Estimates for ideal, clean interfaces

ML-estimated r2SCAN+rVV10 predicts that Cu(100) (Fm-3m) on a SrMg2N2(10-11) (P-3m1) substrate (remark: this method failed a lab check: work of separation) has a work of separation of 1.2 J/m².
ML-estimated r2SCAN+rVV10 gives Sb(0001) (R-3m) on a CuPN2(110) (I-42d) substrate (remark: this method failed a lab check: work of separation) a work of separation of 0.7 J/m².